# Neural-network predictions for real and hypothetical materials

Task: estimate the ML-r²SCAN result for TaNi<sub>3</sub>/InP(100).
Answer: interface energy 0.58 J/m²

Task: estimate the ML-r²SCAN result for RbGdW2O8 (space group C2/c) (at 300 K).
Answer: isotopically pure lattice thermal conductivity 2.88 W/(m K)

Q: What does ML-r²SCAN+rVV10 give for the (11-2) surface of Rh2Cu7 (space group C2/m)?
A: The surface energy is 1.97 J/m².

Task: estimate the ML-r²SCAN+rVV10 result for a Mg(0001) coating on La<sub>2</sub>O<sub>3</sub>(0001) (A-type sesquioxide structure) (remark: this method failed a lab check).
Answer: work of separation 0.72 J/m²